Output of a DFT surrogate for known or invented materials

crystal, symmetry, theory, single-crystal elastic constant C66 [GPa]
Ba3ThB6Rh6, C2, ML-r²SCAN, 47.0
SnNbSe2, P21/c, ML-r2SCAN+rVV10, 23.0
Ac3Ir4TiLa2, P-4m2, ML-r²SCAN, 21.9
Ta5Al, C2/m, ML-r²SCAN, 80.6
AgSc2In4, Pm, ML-r2SCAN+rVV10, 38.0
Au4In4Al4Ca3Sr3, P4/mmm, ML-r²SCAN, 33.3
Si2H3KSe3, P-1, ML-r2SCAN+rVV10, 5.6
AuPdSe4, P-1, ML-r2SCAN+rVV10, 11.8